Output of a DFT surrogate (not simulated directly)

Ba5In4S4Se7 [Imm2] was studied in ML-r2SCAN with spin–orbit coupling, where its SOC-induced spin-splitting parameter α (conduction band) equals 0.0852 eV Å.
B3La2N6Y [P-1] was studied in ML-r2SCAN with spin–orbit coupling, where its SOC-induced spin-splitting parameter α (conduction band) equals 0.0000 eV Å.
Within ML-r2SCAN with spin–orbit coupling, CaS4TeTl2 [P-1] is found to have a SOC-induced spin-splitting parameter α (conduction band) of 0.0000 eV Å.
Within ML-r2SCAN with spin–orbit coupling, HfMg2N4Sn [P2/m] is found to have a SOC-induced spin-splitting parameter α (conduction band) of 0.0000 eV Å.
GeN2Sr [P2_1/c] was studied in ML-r2SCAN with spin–orbit coupling, where its SOC-induced spin-splitting parameter α (conduction band) equals 0.0000 eV Å.
Within ML-r2SCAN with spin–orbit coupling, Ag3NaO2 [Ibam] is found to have a SOC-induced spin-splitting parameter α (conduction band) of 0.0000 eV Å.
Cs2NbO10Sr4Ta [P-1] was studied in ML-r2SCAN with spin–orbit coupling, where its SOC-induced spin-splitting parameter α (conduction band) equals 0.0000 eV Å.
Ca12As6S2BrCl [P21] was studied in ML-r2SCAN with spin–orbit coupling, where its SOC-induced spin-splitting parameter α (conduction band) equals 0.0630 eV Å.
Within ML-r2SCAN with spin–orbit coupling, Au2B6H6 [Fm-3m] is found to have a SOC-induced spin-splitting parameter α (conduction band) of 0.0000 eV Å.
CuCdAlS3 [C222] was studied in ML-r2SCAN with spin–orbit coupling, where its SOC-induced spin-splitting parameter α (conduction band) equals 0.0546 eV Å.
HfTaNbON4 [Cmc21] was studied in ML-r2SCAN with spin–orbit coupling, where its SOC-induced spin-splitting parameter α (conduction band) equals 0.0962 eV Å.
Within ML-r2SCAN with spin–orbit coupling, CsSe2Y [R-3m] is found to have a SOC-induced spin-splitting parameter α (conduction band) of 0.0000 eV Å.
Within ML-r2SCAN with spin–orbit coupling, LaAsS3 [Cmc21] is found to have a SOC-induced spin-splitting parameter α (conduction band) of 0.1603 eV Å.
Within ML-r2SCAN with spin–orbit coupling, AlGaTe4Zn [I-4] is found to have a SOC-induced spin-splitting parameter α (conduction band) of 0.1678 eV Å.
Within ML-r2SCAN with spin–orbit coupling, AgHfS2ScSe2 [R32] is found to have a SOC-induced spin-splitting parameter α (conduction band) of 0.0835 eV Å.
F2La2OTe [P6_3/m] was studied in ML-r2SCAN with spin–orbit coupling, where its SOC-induced spin-splitting parameter α (conduction band) equals 0.0000 eV Å.